ML-r²SCAN gives AgMg4Pt3 [No. 166] an elastic constant C12 of 95 GPa.